germanium(II) selenide (GeSe) (Amm2) was studied in ML-r2SCAN, where its mean polar LO phonon energy equals 22 meV.

MgMn$_4$O$_5$ (P-1) was studied in ML-r2SCAN+U, where its saturation magnetization equals 0.00 T.

Within ML-r2SCAN, BaNb2P2 (I4/mmm) is found to have an imaginary part of the interband dielectric function at 1 eV of 12.

AcGaMoO$_6$ (P-1) was studied in ML-r2SCAN, where its electron density-of-states effective mass equals 3 m_e.

Ag4SeSF8 (Pnna) was studied in ML-r2SCAN+U and HSE06, where its sub-bandgap reflectance equals 0.07.

Within ML-r2SCAN+U shifted to the HSE06 gap, LiNbO(TaO4) (Pnma) is found to have a lowest photon energy with direct absorption coefficient α$_{dir}$ ≥ 1 μm⁻¹ of 1.4 eV.

GaNb$_2$S$_4$ (C2/m) was studied in ML-r2SCAN+rVV10, where its reflectance (λ = 450 nm) equals 38 %.

AuAl2Te4 (P-42m) was studied in ML-r2SCAN+rVV10, where its imaginary part of the interband dielectric function at 1 eV equals 3.3.